Formula & Symmetry & Method & Total integrated IR intensity [km/mol] \\
\hline
BGaHfO5 & C2/c & ML-r2SCAN meta-GGA & 7861 \\
lithium chloride monoammoniate & Cmc2_1 & ML-r2SCAN+rVV10 and r2SCAN & 1438 \\
Mg2AsVO7 & P1 & ML-r2SCAN meta-GGA & 9102 \\
LiRb2PO4 & Cmc2_1 & ML-r2SCAN meta-GGA & 3548 \\
WSr3N4 & C2/c & ML-r2SCAN meta-GGA & 6748 \\
Cu2BaO4 & I4_1/a & ML-r2SCAN meta-GGA & 2757 \\
HgCd2MgSe4 & Cm & ML-r2SCAN+rVV10 and r2SCAN & 1513 \\
Ca2Si7O16 & Pc & ML-r2SCAN meta-GGA & 19351 \\
PbCrZrSmO6 & P2_1/m & ML-r2SCAN meta-GGA & 11884 \\
Sb2OSe2 & R3m & ML-r2SCAN+rVV10 and r2SCAN & 6368 \\
Ni3Th3Sb4 & I-43d & ML-r2SCAN meta-GGA & 2371 \\
IrBiY2O8 & Cmmm & ML-r2SCAN and HSE06 & 12997 \\
Cr3YMg2S8 & R-3m & ML-r2SCAN and PBEsol+U & 5441 \\
potassium hexafluorochromate(IV) & Fm-3m & ML-r2SCAN+U and HSE06 & 1880 \\
In7O10 & R32 & ML-r2SCAN+rVV10 and r2SCAN & 11781 \\
NaAlMo4AsSe9 & P-1 & ML-r2SCAN and HSE06 & 1732 \\
Ti2MgS5 & Pmmn & ML-r2SCAN meta-GGA & 6615 \\
WCe4La2Ca2O14 & P-1 & ML-r2SCAN+U and HSE06 & 22841 \\
RhNSe & C2/m & ML-r2SCAN+U+rVV10 and HSE06 & 300 \\
Ni2GeMoRe2O14 & P-31c & ML-r2SCAN+U and HSE06 & 14161 \\
Y3GaSnS7 & R3 & ML-r2SCAN meta-GGA & 6953 \\
Cu3Sr3As4 & I-43d & ML-r2SCAN meta-GGA & 1703 \\
In2Se5 & P-1 & ML-r2SCAN+rVV10 and r2SCAN & 1093 \\
C12H14Br2CuN2 & P2_1/c & ML-r2SCAN+rVV10 and HSE06 & 2889 \\